Properties predicted by machine learning for materials that may not exist (not calculations).

[ML-r2SCAN] tetragonal Ir3Ni4 (I4/mmm, No. 139): shear elastic modulus = 141 GPa
[an ML model of a dielectric-dependent hybrid with spin–orbit coupling] junction between β-AlIn0.25Ga0.75O3 and β-Al1.5In0.25Ga0.25O3 (substrate: β-Ga2O3(−201)) (remark: this method failed a lab check): conduction band step from β-AlIn0.25Ga0.75O3 to β-Al1.5In0.25Ga0.25O3 = 0.38 eV
[ML-r2SCAN+rVV10] Pm-3m FeCo(110)/P-4m2 AlGaAs2(100) [zincblende (110)] interface (remark: this method failed a lab check): work of separation (WoS) = 2.53 J/m2
[an ML model of the study of a defect (r2SCAN, against HSE06's band edges)] WMoO6 (Amm2), Re on Mo's site (remark: further charges may be stable): mid-gap defect formation energy in the most favourable chemical-potential limit = -0.18 eV
[ML-r2SCAN with hybrid band edges] Hf0.8Sn0.2O2/GaN (remark: a learned potential made the glass; this method failed a lab check): conduction band offset (Hf0.8Sn0.2O2 relative to GaN) = 0.92 eV
[ML-HSE06 with spin–orbit coupling] CdTe/Cd0.1875Mg0.8125Te on CdTe(001) (remark: this method failed a lab check): conduction band step from CdTe to Cd0.1875Mg0.8125Te = 0.77 eV
[ML-r2SCAN with hybrid band edges] Si0.6Ga0.4O1.8/1L-MoSe2 (remark: a learned potential made the glass; this method failed a lab check): conduction band offset (Si0.6Ga0.4O1.8 relative to MoSe2) = 1.07 eV
[ML-r2SCAN+rVV10] (10-11)-oriented rhombohedral NaMo2N3O12 surface (R-3c, No. 167): surface energy γ = 0.32 J/m2
[ML-r2SCAN] Ca2Ir3Ge5 (Ibam), (101) surface: surface energy γ = 1.09 J/m2
[ML-r2SCAN+rVV10] Ca2PtH4 (Imm2), (112) surface: ionization potential = 3.99 eV
[ML-r2SCAN] (0001)-oriented rhombohedral Cd2Na2O3 surface (R-3m, No. 166): ionization potential = 2.61 eV
[ML-HSE06] monoclinic GeC6As2H18Cl4 (P21/c, No. 14): estimated band gap = 4.27 eV
[ML-r2SCAN, quasi-harmonic to first order] hexagonal RuCaSe2 (P63/mmc, No. 194): αV/3 at 300 K (r2SCAN) = 13.3 ×10⁻⁶ K⁻¹
[ML-r2SCAN+rVV10] Sc52Te33Se15 glass (remark: a learned potential made the glass): formation energy = -1.09 eV atom⁻¹
[ML-HSE06] Si24S33Se43 glass (remark: a learned potential made the glass): estimated bandgap without tail states = 3.11 eV
[ML-r2SCAN] trigonal Nb2RaBaP2O12 (P312, No. 149): conduction-band effective mass = 1.92 m0
[ML-r2SCAN with HSE06 band edges] orthorhombic MoTeSe (Pnnm, No. 58), Te-site O (OTe) (remark: further charges may be stable): E(-1/0) - E_VBM = 1.13 eV
[ML-r2SCAN+rVV10] B0.67Si0.33O1.19N0.316 glass (remark: a learned potential made the glass): material density = 2.06 g cm⁻³
[ML-r2SCAN] tetragonal MgInHf2 (P4/mmm, No. 123): shear elastic modulus = 51 GPa
[ML-RPBE] (312)-oriented tetragonal Zn3Mn8N surface (I4/mcm, No. 140): vacuum work function = 3.95 eV
[ML-r2SCAN] orthorhombic Cr2AgLiO7 (Pnma, No. 62): estimated band gap = 1.54 eV
[an ML model of a dielectric-dependent hybrid with spin–orbit coupling] junction between Sr0.5Pb0.5Hf0.5Sn0.5O3 and LaGa0.25Sc0.75O3 (substrate: KSbO3(001)) (remark: this method failed a lab check): conduction band step from Sr0.5Pb0.5Hf0.5Sn0.5O3 to LaGa0.25Sc0.75O3 = 1.68 eV
[ML-r2SCAN] amorphous Co42Fe44P14 (remark: a learned potential made the glass): material density = 7.77 g cm⁻³
[ML-r2SCAN] amorphous SiO2/HfO2 with an oxide layer of 75% Mo and 25% Ga (remark: a learned potential made the glass; this method failed a lab check; the HfO2 is largely crystalline): shift in threshold voltage = -0.110 V